{"formula": "AlPo", "sg": "P63/mmc", "xc": "ML-DFT-HSE06", "clamped-ion dielectric permittivity ε(∞)": 8.4}
{"formula": "C18H10O4", "sg": "P-1", "xc": "ML-DFT-r2SCAN", "electronic dielectric permittivity εel (r2SCAN meta-GGA)": 3.42}
{"formula": "Ba2GaNbO6 (barium gallium niobium oxide)", "sg": "Fm-3m", "case": "N_{O} center", "xc": "ML-r2SCAN with HSE06 band edges", "remark": "further charges may be stable", "(0/−) CTL above the VBM [eV]": 1.69}
{"formula": "Sn2Cd2Sr2Sb3P5", "sg": "P-1", "xc": "ML-DFT-r2SCAN", "shear modulus [GPa]": 22.7}
{"formula": "Zr2CBr2 MXene", "xc": "ML-r2SCAN+rVV10", "shear modulus [GPa]": 32.3}
{"formula": "glassy Zr–Ta–Ba–O (23.5 at.% Zr, 7.5 at.% Ta, 1.6 at.% Ba and 67.4 at.% O)", "xc": "ML-r2SCAN+rVV10", "remark": "a learned potential made the glass", "volumetric mass density [g/cm3]": 6.16}
{"formula": "KMn3AlO8 (potassium manganese aluminum oxide)", "sg": "P21", "case": "(001) surface plane", "xc": "ML-DFT-r2SCAN", "γ_surf [J/m2]": 0.53}
{"formula": "AgGeTe4", "sg": "P-3m1", "case": "(0001) surface", "xc": "ML-r2SCAN+D4", "γ_surf [J/m2]": 0.21}
{"formula": "stannite SnZnCu2S4", "case": "(001) surface plane, from the bulk band edges", "xc": "ML-DFT-r2SCAN", "ionization energy [eV]": 4.85}
{"formula": "Sc3ReSi3", "sg": "Pnma", "xc": "ML-DFT-r2SCAN", "formation energy per atom [eV/atom]": -0.79}
{"formula": "glassy GeSiTeSe (atomic ratio Ge:Si:Te:Se = 6:18:21:55)", "xc": "an ML model of a learned potential", "volumetric mass density [g/cm3]": 3.85}
{"formula": "Ti3Ga/ZnSe(001)", "xc": "ML-DFT-r2SCAN", "specific interfacial energy [J/m2]": 0.01}
{"formula": "Ru(11-20)/1L-HfS2", "xc": "ML-r2SCAN+rVV10 with HSE06 band edges", "remark": "this method failed a lab check", "electron Schottky barrier [eV]": 0.63}
{"formula": "amorphous Sc15Te85", "xc": "an ML model of a learned potential", "volumetric mass density [g/cm3]": 5.47}
{"formula": "Ti2SeO6", "sg": "C2", "xc": "ML-DFT-HSE06", "ε(0)": 37.4}
{"formula": "Sr2PdSnS6 (strontium palladium tin sulfide)", "sg": "P21/c", "xc": "ML-DFT-r2SCAN", "predicted VBM–CBM gap [eV]": 0.60}
{"formula": "RbZnScS3 (rubidium zinc scandium sulfide)", "sg": "Cmcm", "xc": "ML-DFT-r2SCAN", "electron band mass [m_e]": 1.10}
{"formula": "intermetallic TaVPt2", "sg": "Cmmm", "xc": "ML-DFT-r2SCAN", "shear modulus [GPa]": 127}
{"formula": "Nb2CuGa3", "sg": "P63/mmc", "xc": "ML-DFT-r2SCAN", "predicted VBM–CBM gap [eV]": 0.00}
{"formula": "Ti3Al/HfSiO4 gate stack", "xc": "ML-DFT-r2SCAN", "remark": "a learned potential made the glass; this method failed a lab check", "WF_eff [eV]": 3.94}
{"formula": "PtW7O16", "sg": "P1", "case": "(001) surface", "xc": "ML-r2SCAN+rVV10", "γ_surf [J/m2]": 1.35}
{"formula": "Rh", "sg": "Fm-3m", "case": "dilute Ga impurity", "xc": "ML-DFT-r2SCAN", "solution energy E_sol (elemental solute reference) [eV]": -1.23}
{"formula": "CoPtF6·6H2O", "sg": "P-1", "xc": "ML-r2SCAN+U+rVV10", "predicted VBM–CBM gap [eV]": 3.02}
{"formula": "K2Tl(SeO4)2·2H2O", "sg": "P-1", "xc": "ML-r2SCAN+U", "predicted VBM–CBM gap [eV]": 2.08}